Properties predicted by machine learning (not calculations)

PbY2PdO5 (P4/mbm), at 300 K by ML-r2SCAN meta-GGA → median group velocity of heat-carrying phonons 2.29 km s⁻¹
KHB3O2 (P21/c, monoclinic), at a temperature of 300 K by ML-r2SCAN meta-GGA → median group velocity of heat-carrying phonons 2.19 km s⁻¹
RaLaBiNiO6 (P1), at 300 K by ML-r²SCAN+U → median group velocity of heat-carrying phonons 2.38 km s⁻¹
BaTm2CdO5 (Pnma), at 300 K by ML-r2SCAN meta-GGA → median group velocity of heat-carrying phonons 2.41 km s⁻¹
AlInCo2O4 (R-3m), at 300 K by ML-r2SCAN meta-GGA → median group velocity of heat-carrying phonons 3.34 km s⁻¹
VBi25O40 (C2, monoclinic), at a temperature of 300 K by ML-r²SCAN+U → median group velocity of heat-carrying phonons 1.47 km s⁻¹
Cs6AlSb3 (P21/m), at 300 K by ML-r²SCAN+rVV10 → median group velocity of heat-carrying phonons 1.207 km s⁻¹
SrGd4ZnRu2O12 (P-1), at 300 K by ML-r2SCAN meta-GGA → median group velocity of heat-carrying phonons 2.66 km s⁻¹